ML-r2SCAN with hybrid band edges predicts that a GaN channel with an a-Nd2Ti2O7 dielectric (remark: a learned potential made the glass; this method failed a lab check; 4f levels left out) has a ΔE_c (Nd2Ti2O7 relative to GaN) of 1.2 eV.